Estimated by a model fitted to DFT

ML-HSE06 run on monoclinic HfO2, Re_Hf-S_O complex finished: energy released by the reaction Re_Hf(+2) + S_O(0) → Re_Hf–S_O(+2) = 0.51 eV
ML-HSE06 run on silicon, interstitial Co paired with substitutional Ag on the Si site at nearest-neighbour distance finished: binding energy (Fermi level at the conduction band's bottom) = 1.37 eV